Approximate values from a learned model for real and hypothetical materials (not calculations):

ML-r2SCAN gives BaRhSnGe2 [No. 107] a bulk modulus B of 75 GPa.

ML-r2SCAN predicts that Hf2CdBiPd4 [No. 13] has an estimated energy band gap of 0.00 eV.

ML-r2SCAN with HSE06 band edges predicts that Si_Ba in BaSiP2 [No. 15] (remark: further charges may be stable) has a (0/-) acceptor level above the valence band of 1.42 eV.

ML-r2SCAN+rVV10 predicts that Al3Zn3In4Sb3S18 [No. 2] has an estimated energy band gap of 1.99 eV.

ML-r2SCAN+rVV10 with HSE06 band edges predicts that rhombohedral RbTbS2(10-14) on a hexagonal BaAl2O4(0001) substrate (remark: 4f levels left out) has a valence band offset Ev(RbTbS2) − Ev(BaAl2O4) of 2.07 eV.

ML-r2SCAN gives a crystalline TaTi/a-SiO2 gate stack (remark: a learned potential made the glass) an unrelaxed work of adhesion of 3.16 J/m2.

ML-r2SCAN gives Y3Ni4 [I4/m] a bulk modulus B of 89 GPa.

ML-HSE06 gives a C8H11TiO7(1-10) slab [No. 2] (from the bulk band edges) a VBM depth below vacuum of 6.28 eV.

ML-r2SCAN+rVV10 gives monolayer BiOBr on Cu3Au(111) a rigid work of separation of 0.41 J/m2.

ML-r2SCAN+rVV10 gives a cubic Au(111)/cubic VN(100) stack (remark: this method failed a lab check) a work per unit area to separate the interface into two free surfaces of 1.43 J/m2.

ML-r2SCAN+rVV10 predicts that amorphous As19Se71Y10 (remark: a learned potential made the glass) has a Young's modulus of 17.8 GPa.

ML-r2SCAN+rVV10 with HSE06 band edges gives Be(0001) deposited on MoO3(100) a Schottky barrier Φn of 0.40 eV.

ML-r2SCAN+rVV10 gives an YPt2Si(201) slab [No. 62] a surface energy of 1.75 J/m2.

ML-r2SCAN predicts that Sn16O31 [No. 42] has an average linear thermal expansivity at room temperature of 3.8 ppm/K.

ML-r2SCAN gives neutral v_Al in AlSbO3 [No. 148] (Al-rich) an energy of formation of 11.40 eV.

ML-r2SCAN with hybrid band edges, after melting in r2SCAN predicts that amorphous Be0.5Ta0.5O1.5N0.17 on GaAs (remark: this method failed a lab check) has a conduction-band offset ΔEc (Be0.5Ta0.5O1.5N0.17 minus GaAs) of 1.31 eV.

ML-r2SCAN+rVV10 gives amorphous Zn0.41Mg0.28Al0.21Sn0.1O1.205 (remark: a learned potential made the glass) a formation energy per atom of -2.32 eV/atom.

ML-optB86b-vdW gives ScNb2Ga4 [No. 139] an estimated energy band gap of 0.00 eV.

ML-r2SCAN+rVV10 on a learned potential's paths gives Al vacancy migration in ordered Ga0.5Al0.5P [No. 115] (ion charge: 3, path: the easiest) a diffusion barrier of 1.88 eV.

ML-r2SCAN+rVV10 with HSE06 band edges predicts that monolayer GeS on Ta2Se (remark: this method failed a lab check) has a Schottky barrier Φn of 0.81 eV.

ML-r2SCAN predicts that Ti3Mo2Co [No. 123] has a modulus of elasticity in shear of 40.0 GPa.

ML-r2SCAN+rVV10 predicts that amorphous Si47Al43B10 oxide (remark: a learned potential made the glass) has a Young's modulus of 81 GPa.

ML-HSE06 predicts that an YbRbO2(0001) slab [No. 166] (from the bulk band edges) has a VBM depth below vacuum of 2.25 eV.

ML-r2SCAN gives a neutral Ca vacancy in CaMoTa3 [P21/m] (Ca-rich) an energy of formation of 2.10 eV.